# Learned estimates of DFT results

With ML-r2SCAN meta-GGA, we obtain for Ir5SnSi (P4/mmm) a cohesion energy calculated with SO coupling of 5.86 eV/atom.
With ML-r2SCAN+rVV10 with HSE06 band edges, we obtain for rhombohedral Ge4As2Te7(0001) deposited on orthorhombic PtF4(100) a CBO (film relative to the substrate) of -1.08 eV.
With ML-r2SCAN meta-GGA, we obtain for PdGa2P3 (Imm2) (remark: probably metallic, and in good metals electrons carry most of the heat) a minimum lattice thermal conductivity of 0.86 W/(m K).
With ML-r2SCAN+U, we obtain for BaCaMnIrS6 (P21) a saturation magnetization of 0.054 T.
Calculations on orthorhombic SiS2(100)/ilmenite-type CaSnO3(0001) with ML-r2SCAN+rVV10 yield an interface dipole of 0.26 eV.
With ML-r2SCAN+U, we obtain for MgGe(BO3)2 (R-3) a mean vibrational frequency of 583 1/cm.
With ML-r2SCAN meta-GGA, we obtain for MnAu8Sc2 (C2/m) an electronic density of states at the Fermi level N(E_F) of 0.340 per eV per atom.
Calculations on HfCoNi2 (P4/mmm) with ML-r2SCAN meta-GGA (remark: probably metallic, and in good metals electrons carry most of the heat) yield a minimum lattice thermal conductivity of 1.15 W/(m K).
Calculations on Hf2Ta5V2Si2W (Cmmm) with ML-r2SCAN meta-GGA yield a cell volume per atom of 16.9 A^3/atom.
Calculations on Nb2Al3V4Cr3 (P4/mmm) with ML-r2SCAN meta-GGA yield a smallest principal plasma frequency of 1.34 eV.
With ML-r2SCAN meta-GGA, we obtain for Sc2O2Se (P-3m1) a lattice vibrational free energy at 100 K of 54.4 meV atom⁻¹.
With ML-r2SCAN+U, we obtain for Al2VGe2MoO8 (P-1) an estimated a_V (lowest direct gap) of 1.33 eV.
With ML-r2SCAN+U, we obtain for HfCo4AsIr3O15 (P-3m1) a ρλ product along the best axis of 57.1 ×10⁻¹⁶ Ω m².
With ML-r2SCAN meta-GGA, we obtain for Ti2TaMnN (P4/mmm) an interband part of Im ε(ω) at a photon energy of 5 eV of 10.2.
With ML-r2SCAN meta-GGA, we obtain for Ta5Ga2Sn (I4/mcm) a width of the hyperbolic frequency range of 0.000 eV.
Calculations on V2Te4O11 (P-1) with ML-r2SCAN+U yield an electron DOS effective mass of 4.6 m_e.
Calculations on C3H9Li2PO7S (P-1) with ML-r2SCAN meta-GGA yield a r²SCAN bandgap excluding SOC of 5.80 eV.
With ML-r2SCAN meta-GGA, we obtain for the V(Se) (q = 0) defect in Li2ZnTeSe4 (I-42m) (under selenium-rich conditions) a variation of the total magnetic moment of 0.00 μB.
Calculations on Si3Au3C4S3N7 (P-1) with ML-r2SCAN+rVV10 yield a hole effective mass along the c axis of 1.24 m_e.
With ML-r2SCAN meta-GGA, we obtain for BaZn11Pd (C2/m) an ε″(633 nm) of 24.7.
With ML-r2SCAN+SOC, we obtain for C14H11FClYO (P-1) a k-linear conduction-band spin-splitting coefficient of 0.0000 eV Å.
Calculations on AgV2Se4 (Pm) with ML-r2SCAN meta-GGA yield a largest intraband plasma frequency of 1.58 eV.
With ML-r2SCAN+rVV10, we obtain for Ca2(O2)Cl2 (P2/m) a ΔE(VB1–VB2) of 0.104 eV.
Calculations on LiNbRuGe (F-43m) with ML-HSE06 hybrid DFT yield an estimated band gap including spin-orbit coupling of 0.96 eV.